I41/amd Zr9S2(001) on P-3m1 BaMg2As2(10-11), fit 3 | ML-r2SCAN+rVV10 with HSE06 band edges (remark: this method failed a lab check) | n-type Schottky barrier 0.18 eV
film of Rh2P(100) on MoSe2(0001) | ML-r2SCAN+rVV10 with HSE06 band edges (remark: this method failed a lab check) | n-type Schottky barrier 0.58 eV
film of AuSn(10-10) on SiO2(101) (I-42d), coincidence cell 3 | ML-r2SCAN+rVV10 with HSE06 band edges (remark: this method failed a lab check) | n-type Schottky barrier 3.34 eV
film of Sb(0001) on InGaZnO4(11-20) | ML-r2SCAN+rVV10 with HSE06 band edges (remark: this method failed a lab check) | n-type Schottky barrier 0.57 eV
I4/m Nb5Se4(100) on I-42d AgInTe2(110) | ML-r2SCAN+rVV10 with HSE06 band edges (remark: this method failed a lab check) | n-type Schottky barrier 0.12 eV
film of MgAu(110) on ZnSiN2(120), coincidence cell 2 | ML-r2SCAN+rVV10 with HSE06 band edges (remark: this method failed a lab check) | n-type Schottky barrier 2.58 eV
I4/mmm ZrAl3(001) on Pn-3m SiC2N4(110) | ML-r2SCAN+rVV10 with HSE06 band edges (remark: this method failed a lab check) | n-type Schottky barrier 2.59 eV
P-6m2 WC(10-11) on Pbca ZnAs(010) | ML-r2SCAN+rVV10 with HSE06 band edges (remark: this method failed a lab check) | n-type Schottky barrier 0.77 eV
Fd-3m ZrMo2(110) on I4/mmm Ba2SnO4(001) | ML-r2SCAN+rVV10 with HSE06 band edges (remark: this method failed a lab check) | n-type Schottky barrier 0.33 eV
film of ScSb(100) on CuGaTe2(110) | ML-r2SCAN+rVV10 with HSE06 band edges (remark: this method failed a lab check) | n-type Schottky barrier 0.75 eV
film of PtIn2(111) on BeSiN2(010) | ML-r2SCAN+rVV10 with HSE06 band edges (remark: this method failed a lab check) | n-type Schottky barrier 3.73 eV
film of TaP(101) on BaO(100) | ML-r2SCAN+rVV10 with HSE06 band edges (remark: this method failed a lab check) | n-type Schottky barrier 0.42 eV